| Crystal | Space group | Theory | Remark | Result |
|---|---|---|---|---|
| a-Fe63W4Si12P21 | - | ML-r²SCAN | a learned potential made the glass | mean coordination number 11.6 |
| Ag2SrNa2As2 | No. 166 | ML-r²SCAN+rVV10 | - | electron eff. mass (ab plane) 0.072 m0 |
| InxGa1−xSb (x = 0.5)/In0.5625Al0.0625Ga0.375As0.5Sb0.5 heterostructure, strained to In0.4375Ga0.5625Sb (001) | - | ML-HSE06 + spin-orbit coupling | - | estimated E_g(In0.5625Al0.0625Ga0.375As0.5Sb0.5) 0.178 eV |
| ZnTe/InxAl1−xSb (x = 0.125) heterostructure, strained to GaSb (001) | - | ML-HSE06 + spin-orbit coupling | - | estimated E_g(ZnTe) 1.93 eV |
| AlAu2Cu | No. 139 | ML-r²SCAN | - | C13 143 GPa |
| Nd2In3Zn9 | Cmcm | ML-r²SCAN | - | modulus of hydrostatic compression 74 GPa |
| SrNiTi6 | No. 139 | ML-r²SCAN | - | Young's modulus 88 GPa |
| NpTl2O2Cl4 | No. 12 | ML-r²SCAN+U | - | estimated electronic band gap E_g with SOC included 1.68 eV |
| Ti5Pd6Mg | Immm | ML-r²SCAN | - | v_F,rms 2.55 ×10⁵ m/s |
| Cd2HgMgS4 | No. 121 | ML-HSEsol | - | density ρ 4.93 g/cm^3 |
| ZrGeO4(001) on NiSi2(110) | - | ML-r²SCAN+rVV10 | - | shortest distance across the interface 1.75 angstrom |
| Ir5Sc6 | No. 71 | ML-r²SCAN | - | daylight transmittance of a 10 nm film 37.9 % |